Machine-learning estimates, not calculations

At the estimated r²SCAN+rVV10 level, Na3AgO2(110) [Ibam] with a GaAs(110) [F-43m] overlayer shows a work of separation of 0.93 J/m². At the estimated r²SCAN+rVV10 level, the Ir(111)/Sc-ended aluminium diboride-structured ScB2(11−21) interface (remark: this method has passed no lab check, and failed one on pairs that react) shows a work of separation of 3.45 J/m². At the estimated r²SCAN+rVV10 level, the Ir(111)/TaN-ended TaN(0001) (ε-TaN type) interface (remark: this method has passed no lab check, and failed one on pairs that react) shows a work of separation of 3.09 J/m². According to estimated r²SCAN+rVV10, Fe2B(101) [I4/mcm] with an Ac(111) [Fm-3m] overlayer has a work of separation of 2.74 J/m². According to estimated r²SCAN+rVV10, CaZn2As2(10-11) [P-3m1] with a WSi2(110) [I4/mmm] overlayer (remark: this method failed a lab check: work of separation) has a work of separation of 1.47 J/m². At the estimated r²SCAN+rVV10 level, ZrPtGe(001) [Pnma] with a Ti8Se3(001) [C2/m] overlayer shows a work of separation of 3.2 J/m². At the estimated r²SCAN+rVV10 level, P-421m BaS3(100) on F-43m AlAs(111)A shows a work of separation of 1.35 J/m². At the estimated r²SCAN+rVV10 level, BiInO3(010) [Pna2_1] with a PdAs2(110) [Pa-3] overlayer (remark: this method failed a lab check: work of separation) shows a work of separation of 1.07 J/m². According to estimated r²SCAN+rVV10, P213 CoSi(110) on Pnma YF3(010) (remark: this method failed a lab check: work of separation) has a work of separation of 0.34 J/m². According to estimated r²SCAN+rVV10, NbSb2(10-1) [C2/m] with a TiAl3(112) [I4/mmm] overlayer has a work of separation of 1.56 J/m². At the estimated r²SCAN+rVV10 level, Be(0001) on LaGaO3(010) (orthorhombic perovskite structure) (remark: this method failed a lab check: a work of adhesion's change between two substrates) shows a work of separation of 2.14 J/m². According to estimated r²SCAN+rVV10, Co(0001) on Sr-ended SrZrO3(010) (orthorhombic perovskite structure) (remark: this method failed a lab check: a work of adhesion's change between two substrates) has a work of separation of 1.22 J/m². At the estimated r²SCAN+rVV10 level, GaN(110) [F-43m] with a LiTl(110) [Pm-3m] overlayer (remark: this method failed a lab check: work of separation) shows a work of separation of 1.42 J/m². At the estimated r²SCAN+rVV10 level, Sb2S3(100) [Pnma] with a HfW2(110) [Fd-3m] overlayer (remark: this method failed a lab check: work of separation) shows a work of separation of 3.57 J/m². At the estimated r²SCAN+rVV10 level, IrAs3(100) [Im-3] with a RbI(100) [Fm-3m] overlayer shows a work of separation of 0.22 J/m². At the estimated r²SCAN+rVV10 level, NiSi(001) [Pnma] with a HoTl(100) [Pm-3m] overlayer shows a work of separation of 3.38 J/m².